| Compound | Space group | Theory | Remark | Result |
|---|---|---|---|---|
| amorphous Zn95Nb5 oxide | - | ML-r²SCAN+rVV10 | a learned potential made the glass | E-modulus 88 GPa |
| largely disordered Ru<sub>3</sub>Ti/a-HfO<sub>2</sub>, interfacial oxygen 4.5 nm⁻² | - | ML-r2SCAN | a learned potential made the glass | rigid work of separation 3.38 J/m2 |
| Sc<sub>2</sub>PdCoAg<sub>4</sub> | Amm2 | ML-r2SCAN | - | estimated E<sub>gap</sub> 0.00 eV |
| Co<sub>3</sub>Hf/a-HfO<sub>2</sub> | - | ML-r2SCAN | a learned potential made the glass | rigid work of separation 3.04 J/m2 |